Surrogate-model predictions

## film of V5Si3(100) (I4/mcm) on Tc(10-10) (P63/mmc)
ML-estimated r2SCAN+rVV10 results
work of separation: 5.19 J/m^2

## film of Nb2AlC(10-10) (P63/mmc) on NbAu2(10-10) (P6/mmm)
ML-estimated r2SCAN+rVV10 results
work of separation: 3.44 J/m^2

## film of Pd3S(111) (Cmcm) on NbAs(001) (I41md)
ML-estimated r2SCAN+rVV10 results
work of separation: 3.71 J/m^2

## P4/mmm MnIr(110) on I4/mmm Sm2O2Te(103)
ML-estimated r2SCAN+rVV10 results
remark: this method failed a lab check: work of separation
work of separation: 1.79 J/m^2